Machine-learning estimates, not calculations

{"compound": "β-Si3N4", "space_group": "P63/m", "system": "Sn on Si's site next to interstitial H", "method": "estimated HSE06", "remark": "shallow levels aren't counted", "transition level above valence band (+1/-1) [eV]": 2.87}
{"compound": "monoclinic ZrO2", "space_group": "P21/c", "system": "Be-for-Zr substitution adjacent to interstitial O (Be_Zr–O_i)", "method": "ML-estimated HSE06", "remark": "shallow levels aren't counted", "transition level above valence band (+1/0) [eV]": 1.09}
{"compound": "wurtzite ZnO", "space_group": "P63mc", "system": "Ta-for-Zn substitution adjacent to an Y-for-Zn substitution (Ta_Zn–Y_Zn)", "method": "ML-predicted HSE06", "remark": "shallow levels aren't counted", "transition level above valence band (+3/+2) [eV]": 1.7}
{"compound": "monoclinic HfZrO4", "space_group": "Pc", "system": "Ta-for-Hf substitution adjacent to a Ta-for-Zr substitution (Ta_Hf–Ta_Zr), alloy in an ordered configuration", "method": "estimated HSE06", "remark": "shallow levels aren't counted", "transition level above valence band (+1/0) [eV]": 4.57}
{"compound": "3C-SiC", "space_group": "F-43m", "system": "Al-for-C substitution adjacent to a Sn-for-Si substitution (Al_C–Sn_Si)", "method": "surrogate HSE06", "remark": "shallow levels aren't counted", "transition level above valence band (+2/+1) [eV]": 0.4}
{"compound": "β-Ga2O3", "space_group": "C2/m", "system": "In-for-Ga substitution adjacent to a Li-for-Ga substitution (In_Ga–Li_Ga)", "method": "surrogate HSE06", "remark": "shallow levels aren't counted", "transition level above valence band (0/-1) [eV]": 1.36}
{"compound": "ferroelectric orthorhombic HfO2", "system": "Si-for-Hf substitution adjacent to interstitial N (Si_Hf–N_i)", "method": "ML-HSE06", "remark": "shallow levels aren't counted", "transition level above valence band (+4/+3) [eV]": 0.74}
{"compound": "α-quartz SiO2", "space_group": "P3221", "system": "B on Si's site next to Se on O's site", "method": "ML-HSE06", "remark": "shallow levels aren't counted", "transition level above valence band (+1/0) [eV]": 2.5}
{"compound": "h-BN", "space_group": "P63/mmc", "system": "C-for-B substitution adjacent to a W-for-B substitution (C_B–W_B)", "method": "ML-predicted HSE06", "remark": "shallow levels aren't counted", "transition level above valence band (+3/+2) [eV]": 0.63}